Output of a DFT surrogate for materials that may not exist (not calculations):

[ML-PBEsol] V2Rh2C3 (space group R-3m): estimated band gap = 0.00 eV
[ML-r2SCAN] BaInAs (space group P21/m): estimated band gap = 0.00 eV
[ML-r2SCAN] La2MnIrN4 (space group Cmmm): estimated band gap = 0.00 eV
[ML-r2SCANh] Ba6Y2W3O18 (space group R-3m): estimated band gap = 4.07 eV
[ML-r2SCAN] Ti3Ag4Si2 (space group C2/m): estimated band gap = 0.00 eV
[ML-r2SCAN+rVV10] Li4SiSe4 (space group Cmc21): estimated band gap = 2.87 eV
[ML-r2SCAN+rVV10] Sn6As7Sb (space group C2): estimated band gap = 0.04 eV
[ML-r2SCAN+U] CrCu14TeO13 (space group Im-3m): estimated band gap = 0.00 eV